Estimates, from a fitted model

Columns: ML-estimated static relative permittivity; ML-estimated electronic permittivity
bismuth yttrium vanadium oxide Bi0.82Y0.18VO4 32.7, 5.3
LiBaAsO4 10.0, 2.96
hafnium titanium sulfide HfTiS4 71, 10.4
Ca3MgS4 10.6, 4.65
NaCl0.23Br0.77 6.2, 2.56
ZnCl1.96Br0.04 5.6, 2.86
strontium cadmium oxide SrCdO2 15.4, 4.32
CeTiSbS6 42.8, 9.6
Na2HgSe2O6 8.9, 3.23
strontium yttrium titanium oxide Sr9Y2Ti12O36 253, 5.2
Sr3CaNb2O9 (P-3m1) 37.5, 4.19
Ba1.9Sr0.1TbNbCe0.018O6.036 41.1, 4.46
Ge4KLiO9 8.8, 2.87
cadmium zinc arsenide Cd0.97Zn0.03As2 17.1, 11.2
CdCl 12.8, 4.24
O0.95Cl0.05 4.53, 2.59